Output of a DFT surrogate for real and hypothetical materials (not calculations)

crystal & method & remark & W$_{sep}$ [J/m^2] \\
\hline
Li(110) on Li3PO4(010) (lithiophosphate structure) & ML-r²SCAN+rVV10 & this method failed a lab check & 0.5 \\